Compound, Space group, Functional, Hole effective mass [mₑ]
Cs₃PaPb₂S₆, "C2/m, No. 12", ML-r2SCAN+rVV10, 1.0
Br₃Cs₂O₈RaRb₅Sr₂, "R3m, No. 160", ML-r²SCAN, 8
Cl₆Ga₂Hf, "Pa3̄, No. 205", ML-r2SCAN+rVV10, 3
BaO₉Sn₃Ti, "P6̄c2, No. 188", ML-r²SCAN, 4
BrHRb₂S, "P2₁/m, No. 11", ML-r2SCAN+rVV10, 5
Fr2RbYbCl6, Fm-3m, ML-r2SCAN+rVV10, 6
ordered K₀.₇₅Li₀.₂₅Se, "Immm, No. 71", ML-r2SCAN+rVV10, 1.4
Cl₆K₂MgSr, "C2/m, No. 12", ML-r2SCAN+rVV10, 4